TcAgF<sub>6</sub> (R-3); ML-r2SCAN shifted to the HSE06 gap; direct absorption coefficient at 589 nm: 13 per μm
SrBi4O7 (Cm); ML-r2SCAN shifted to the HSE06 gap+SOC; direct absorption coefficient at 589 nm: 0 per μm
Sc<sub>2</sub>FeCO<sub>6</sub> (P1); ML-r2SCAN+U shifted to the HSE06 gap; direct absorption coefficient at 589 nm: 0 per μm
Rb3KCe2Se6 (C2/m); ML-r2SCAN+rVV10 shifted to the HSE06 gap; direct absorption coefficient at 589 nm: 2 per μm
In<sub>2</sub>LiCsCl<sub>8</sub> (R-3); ML-r2SCAN+rVV10 shifted to the HSE06 gap; direct absorption coefficient at 589 nm: 0 per μm
CeCdN<sub>2</sub> (P2<sub>1</sub>/c); ML-r2SCAN+rVV10 shifted to the HSE06 gap; direct absorption coefficient at 589 nm: 2 per μm
Ac3Mg3Cr2F21 (I222); ML-r2SCAN shifted to the HSE06 gap; direct absorption coefficient at 589 nm: 0 per μm
CoGa<sub>5</sub>P<sub>6</sub>O<sub>24</sub> (P1); ML-r2SCAN+U shifted to the HSE06 gap; direct absorption coefficient at 589 nm: 0 per μm
PuCa<sub>3</sub>O<sub>2</sub>F<sub>6</sub> (Cmmm); ML-r2SCAN+rVV10 shifted to the HSE06 gap; direct absorption coefficient at 589 nm: 0 per μm
TiPaBr<sub>6</sub> (P-31m); ML-r2SCAN+U+rVV10 shifted to the HSE06 gap; direct absorption coefficient at 589 nm: 0 per μm
BeMgSe<sub>2</sub> (R-3m); ML-r2SCAN shifted to the HSE06 gap; direct absorption coefficient at 589 nm: 0 per μm
Cu<sub>2</sub>Nd<sub>2</sub>S<sub>5</sub> (Pbam); ML-r2SCAN shifted to the HSE06 gap; direct absorption coefficient at 589 nm: 12 per μm